Estimates for ideal, clean interfaces

ML-r2SCAN+rVV10 predicts that a tetragonal SnO2 (100)/cubic CaO (100) junction has a work of separation of 0.63 J/m².

ML-r2SCAN+rVV10 gives a cubic Mo3Ga (110)/orthorhombic BaTiO3 (010) junction (remark: this method failed a lab check: work of separation) a work of separation of 1.95 J/m².

ML-r2SCAN+rVV10 gives an orthorhombic K2PtS2 (011)/orthorhombic BaGeO3 (001) junction a work of separation of 0.69 J/m².

ML-r2SCAN+rVV10 gives a hexagonal Ti3AlC2 (0001)/cubic Rh (100) junction a work of separation of 6.21 J/m².

ML-r2SCAN+rVV10 gives a cubic AlSb (111)B/cubic PbSe (111) junction a work of separation of 1.08 J/m².

ML-r2SCAN+rVV10 gives a tetragonal MoB (001)/trigonal IrGe4 (10-11) junction a work of separation of 2.44 J/m².

ML-r2SCAN+rVV10 gives an orthorhombic ZrGe (110)/tetragonal Mo2B (001) junction a work of separation of 3.65 J/m².

ML-r2SCAN+rVV10 predicts that a cubic Cr (100)/tetragonal AgYTe2 (100) junction (remark: this method failed a lab check: work of separation) has a work of separation of 1.27 J/m².

ML-r2SCAN+rVV10 gives I41/amd Sn(100) on P4/mmm MnPd(001) a work of separation of 2.7 J/m².

ML-r2SCAN+rVV10 predicts that a cubic K (100)/cubic Ca (100) junction has a work of separation of 0.38 J/m².

ML-r2SCAN+rVV10 predicts that a cubic Pd (100)/cubic Fe3Al (100) junction has a work of separation of 4.34 J/m².

ML-r2SCAN+rVV10 predicts that a rhombohedral Bi (01-15)/orthorhombic Mo2C (010) junction has a work of separation of 2.25 J/m².

ML-r2SCAN+rVV10 predicts that P212121 GeF2(100) on R-3m RbSmSe2(10-14) has a work of separation of 0.51 J/m².

ML-r2SCAN+rVV10 predicts that a hexagonal Ru (10-10)/hexagonal Ti3SiC2 (0001) junction has a work of separation of 5.88 J/m².

ML-r2SCAN+rVV10 gives an orthorhombic V6Si5 (011)/cubic K (110) junction a work of separation of 0.94 J/m².

ML-r2SCAN+rVV10 gives a rhombohedral NiS (11-20)/orthorhombic Zr3AlN (001) junction a work of separation of 3.4 J/m².

ML-r2SCAN+rVV10 predicts that a W (110) (Pm-3n)/rhombohedral TlBiS2 (10-14) junction (remark: this method failed a lab check: work of separation) has a work of separation of 3.08 J/m².

ML-r2SCAN+rVV10 gives a rhombohedral ZnTiO3 (0001)/rhombohedral Ga2O3 (0001) junction a work of separation of 2.58 J/m².

ML-r2SCAN+rVV10 gives a cubic ZnTe (100)/rhombohedral LaAlO3 (01-12) junction a work of separation of 0.85 J/m².

ML-r2SCAN+rVV10 gives a trigonal Ta2C (0001)/orthorhombic BaCl2 (001) junction (remark: this method failed a lab check: work of separation) a work of separation of 0.7 J/m².

ML-r2SCAN+rVV10 gives Pm-3m ThTe(110) on R-3m Bi2Te2Se(0001) (remark: this method failed a lab check: work of separation) a work of separation of 0.94 J/m².

ML-r2SCAN+rVV10 predicts that I4/mmm Ba3In2O6(001) on Fm-3m SnF3(100) has a work of separation of 1.34 J/m².

ML-r2SCAN+rVV10 predicts that an orthorhombic ScGe2 (010)/cubic Li2Te (110) junction (remark: this method failed a lab check: work of separation) has a work of separation of 0.64 J/m².

ML-r2SCAN+rVV10 gives a tetragonal AgAuF4 (112)/cubic Si (111) junction a work of separation of 3.93 J/m².

ML-r2SCAN+rVV10 gives a tetragonal NbTe4 (111)/cubic FeRh (100) junction a work of separation of 2.42 J/m².

ML-r2SCAN+rVV10 gives a tetragonal MnPt (101)/cubic Ca (110) junction a work of separation of 2.23 J/m².

ML-r2SCAN+rVV10 predicts that a rhombohedral PdCoO2 (01-12)/rhombohedral La4Ti3O12 (0001) junction (remark: this method failed a lab check: work of separation) has a work of separation of 0.94 J/m².

ML-r2SCAN+rVV10 gives Na (110)/W5Si3-structured W5Si3 (101) (remark: this method has passed no lab check, and failed one on pairs that react) a work of separation of 1.5 J/m².

ML-r2SCAN+rVV10 gives an orthorhombic Sc2Se3 (001)/monoclinic HfSe3 (001) junction a work of separation of 0.43 J/m².

ML-r2SCAN+rVV10 gives a hexagonal Hf3Al3C5 (0001)/tetragonal In (101) junction a work of separation of 2.02 J/m².

ML-r2SCAN+rVV10 gives an orthorhombic Sr3GeO (010)/cubic BeS (100) junction a work of separation of 2.31 J/m².

ML-r2SCAN+rVV10 predicts that P-62m SrAs(10-10) on Cmcm Ca3VN3(100) has a work of separation of 0.8 J/m².